Estimated by a model fitted to DFT

{"compound": "I4/mmm La2BiO2(101) on Pm-3m SmRh(100)", "method": "surrogate r2SCAN+rVV10", "work of separation per unit area [J/m^2]": 2.27}
{"compound": "tetragonal V3B2(110)/orthorhombic CaB2O4(001)", "method": "surrogate r2SCAN+rVV10", "remark": "this method failed a lab check: work of separation", "work of separation per unit area [J/m^2]": 1.38}
{"compound": "monoclinic Te2O5(001)/cubic SrTiO3(100)", "method": "surrogate r2SCAN+rVV10", "work of separation per unit area [J/m^2]": 0.64}
{"compound": "I-42d CaGeN2(100) on P-3m1 MgI2(0001)", "method": "surrogate r2SCAN+rVV10", "work of separation per unit area [J/m^2]": 0.31}
{"compound": "cubic BaZrO3(110)/zinc-blende BeTe(110)", "method": "surrogate r2SCAN+rVV10", "work of separation per unit area [J/m^2]": 1.64}
{"compound": "orthorhombic Pd3B(001)/cubic GaP(110)", "method": "surrogate r2SCAN+rVV10", "remark": "this method failed a lab check: work of separation", "work of separation per unit area [J/m^2]": 1.96}
{"compound": "cubic MgAu(111)/bcc Na(110)", "method": "surrogate r2SCAN+rVV10", "work of separation per unit area [J/m^2]": 1.34}
{"compound": "face-centered cubic Ag(100)/tetragonal Y2BiO2(103)", "method": "surrogate r2SCAN+rVV10", "work of separation per unit area [J/m^2]": 1.28}
{"compound": "cubic BaMoO3(110)/cubic NiAl(110)", "method": "surrogate r2SCAN+rVV10", "work of separation per unit area [J/m^2]": 1.39}
{"compound": "fcc Au(110)/tetragonal Ti4O5(100)", "method": "surrogate r2SCAN+rVV10", "work of separation per unit area [J/m^2]": 2.36}
{"compound": "rhombohedral PdCoO2(0001)/CsCl-type NdHg(111)", "method": "surrogate r2SCAN+rVV10", "work of separation per unit area [J/m^2]": 4.2}
{"compound": "cubic LuPd(100)/tetragonal WSi2(001)", "method": "surrogate r2SCAN+rVV10", "work of separation per unit area [J/m^2]": 3.38}
{"compound": "tetragonal Nb3Si(100)/tetragonal TiAl(101)", "method": "surrogate r2SCAN+rVV10", "work of separation per unit area [J/m^2]": 3.59}
{"compound": "Pmmn Ag3Sn(001) on I41md NbAs(001)", "method": "surrogate r2SCAN+rVV10", "work of separation per unit area [J/m^2]": 2.91}
{"compound": "F-43m AlSb(111)A on P-3m1 BaMg2P2(0001)", "method": "surrogate r2SCAN+rVV10", "work of separation per unit area [J/m^2]": 1.27}
{"compound": "orthorhombic ZrPtGe(001)/cubic MgSe2(100)", "method": "surrogate r2SCAN+rVV10", "remark": "this method failed a lab check: work of separation", "work of separation per unit area [J/m^2]": 1.51}
{"compound": "P63/mmc Ta2AlC(0001) on Cccm SrGa2Te4(010)", "method": "surrogate r2SCAN+rVV10", "remark": "this method failed a lab check: work of separation", "work of separation per unit area [J/m^2]": 1.45}
{"compound": "hexagonal CuS(0001)/cubic TaN(100)", "method": "surrogate r2SCAN+rVV10", "work of separation per unit area [J/m^2]": 2.22}
{"compound": "Im-3m Cs(110) on F-43m HfPdSn(100)", "method": "surrogate r2SCAN+rVV10", "remark": "this method failed a lab check: work of separation", "work of separation per unit area [J/m^2]": 0.86}
{"compound": "orthorhombic Y4C5(110)/trigonal La2O2S(0001)", "method": "surrogate r2SCAN+rVV10", "remark": "this method failed a lab check: work of separation", "work of separation per unit area [J/m^2]": 1.16}
{"compound": "rhombohedral Zr3O(10-11)/cubic MgS(100)", "method": "surrogate r2SCAN+rVV10", "remark": "this method failed a lab check: work of separation", "work of separation per unit area [J/m^2]": 1.22}
{"compound": "TiSi2(010) (Cmcm)/tetragonal K2PdCl4(001)", "method": "surrogate r2SCAN+rVV10", "remark": "this method failed a lab check: work of separation", "work of separation per unit area [J/m^2]": 1.68}
{"compound": "hexagonal Ta5N6(0001)/orthorhombic Cu3Ge(100)", "method": "surrogate r2SCAN+rVV10", "work of separation per unit area [J/m^2]": 2.49}
{"compound": "hexagonal Y5Ge3(10-10)/orthorhombic FeAl6(100)", "method": "surrogate r2SCAN+rVV10", "work of separation per unit area [J/m^2]": 2.63}